magnesium ruthenium oxide Mg₂Ru₃O₈ [Pmn2₁, #31]; ML-HSE06; predicted band gap 1.4 eV
iron copper germanide Fe₂Cu₃Ge [P3̄m1, #164], neutral missing Cu atom, Cu-rich; ML-r2SCAN; formation energy 0.5 eV